{"formula": "TiRu/β-Ga₂O₃(-201) interface", "xc": "ML-r2SCAN with HSE06 band edges", "remark": "this method failed a lab check", "n-type SBH [eV]": -0.2}
{"formula": "AlF₃(11-20)/CuInS₂(110) interface", "xc": "ML-r2SCAN+rVV10 with HSE06 band edges", "barrier height for holes going from AlF₃ to CuInS₂ [eV]": -6.6}
{"formula": "tetragonal MgZr₂Pt(101) surface", "sg": "P4mm, no. 99", "xc": "ML-DFT (r2SCAN)", "surface energy σ [J/m²]": 1.6}
{"formula": "SmYAl2Ga2Pd2", "sg": "Cmcm", "xc": "ML-DFT (r2SCAN)", "remark": "4f levels left out", "estimated VBM–CBM gap [eV]": 0.0}
{"formula": "tetragonal HfThV₅N₆O₂", "sg": "P-4, no. 81", "xc": "ML-r2SCAN, from the Fermi surface", "average plasma frequency [eV]": 1.9}
{"formula": "orthorhombic La₂Ag₃Pt", "sg": "Pmm2, no. 25", "xc": "ML-DFT (r2SCAN)", "plasma frequency [eV]": 4.1}
{"formula": "rhombohedral Rb₂HfTe₃O₁₂(02-21) surface", "sg": "R-3m, no. 166", "xc": "ML-DFT (r2SCAN)", "surface energy σ [J/m²]": 1.2}
{"formula": "LaMg(110) covered by Ag₂F(10-10)", "xc": "ML-r2SCAN+rVV10", "remark": "this method failed a lab check", "work of separation [J/m²]": 3.6}